Surrogate-model predictions

Task: estimate the ML-estimated HSE06 result for Lu on Hf's site next to Mg on Hf's site in HfO2 (space group Pca21).
Answer: association energy for Lu_Hf^{-} + Mg_Hf^{+} ⇌ (Lu_Hf-Mg_Hf)^{0} (energy released on pairing) 0.85 eV

Q: What does ML-predicted HSE06 give for Ag on C's site next to a vacancy of C in 4H-SiC (space group P63mc)?
A: The association energy for neutral pair from neutral constituents (energy released on pairing) is 4.02 eV.

Q: What does surrogate HSE06 give for a Pd–Pd defect pair (Pd_Si–Pd_Si) in Si?
A: The association energy for Pd_Si^{0} + Pd_Si^{+} ⇌ (Pd_Si-Pd_Si)^{+} (energy released on pairing) is 1.19 eV.